Estimates, from a fitted model

# ML-estimated static dielectric constant
BaSm4Ag2Ge3O14 | 15.0
Gd2PrCoO6 | 19.3
K2GeO3 (P21/c) | 7.1
Ca2BaSi2O7 | 10.9
CsFeGeO4 | 8.3
Ag10Ge4O13 | 9.0
TbCr0.95Ti0.05O3 | 19.0
BiSF | 63
EuNbRuO6 | 27.1
Ho2Se5O13 | 12.3
LaH3S3 | 10.9
YMn2S5 | 16.1
Ba2CuGe2Se7 | 10.5
Ba1.98Sr0.02InNbLa0.036O6.054 | 30.2
Ti2Fe2O7 | 28.7
SnH3CO5 | 7.5